Estimates, from a fitted model

Per our discussion, Ca5B3O9Cl has an ML-estimated band gap E_g of 4.96 eV.
Property summary for Hf0.65Ti1.35O4: ML-estimated highest phonon frequency, 112 meV.
Panel (b): Si3TeH9S2F5, room-temperature ML-estimated index of refraction 1.7.
The ML-estimated band gap associated with MgN is 1.48 electron volts.
IIRC the ML-estimated coefficient of thermal conductivity of W4Bi3Br5O10 (C2/m) is around 2.85 W m⁻¹ K⁻¹.
Slide 4: RuSi2 at a glance
ML-estimated thermal conductivity: 22.3 W/m·K
Subject: GdNaCs2I6 ML-estimated heat of formation
Hi, the value is -1.70 eV/atom.
The ML-estimated electron work function of La0.47Sr0.53B6 (room temperature) is 3.41 eV.
If I recall correctly, Sr2YSbO6 (space group P21/c) has an ML-estimated band gap of 4.1 electronvolts.
ZnPr2BaO5 has a room-temperature ML-estimated energy gap of 4.03 eV.
GdCdKTe3 is known to have a room-temperature ML-estimated bandgap of 2.02 eV.
Slide 4: LaSc0.85Gd0.15O3 at a glance
ML-estimated forbidden gap: 5.73 eV